Cs$_7$Na$_3$Ga$_6$Si$_2$Cl$_{32}$ (No. 146); ML-HSE; predicted band gap 4.32 eV
C$_{19}$H$_{12}$O$_2$S$_2$ (No. 15); ML-HSE; predicted band gap 2.74 eV
Ba6PdSb2N (P4mm); ML-HSE; predicted band gap 0.00 eV
Hf10H18MnCl4O10 (C2/m); ML-HSE; predicted band gap 1.22 eV
Ti$_8$CO$_3$ (No. 12); ML-HSE; predicted band gap 0.00 eV
KNd$_2$AsO$_6$ (No. 14); ML-HSE (remark: 4f levels left out); predicted band gap 5.30 eV
Mg$_3$Al$_2$N$_4$ (No. 52); ML-HSE; predicted band gap 3.64 eV
Sc3Al5O12 (Ia-3d); ML-HSE; predicted band gap 5.92 eV
CaLa$_2$ZrSe$_6$ (No. 15); ML-G0W0 with spin-orbit coupling; predicted band gap 2.26 eV
Cd2SnO4 (Pnma); ML-HSE; predicted band gap 2.02 eV
RbTiO$_2$N$_5$ (No. 2); ML-DD-r2SCANH with spin-orbit coupling; predicted band gap 4.82 eV
Na$_2$MgHfS$_4$ (No. 10); ML-DD-r2SCANH with spin-orbit coupling; predicted band gap 2.79 eV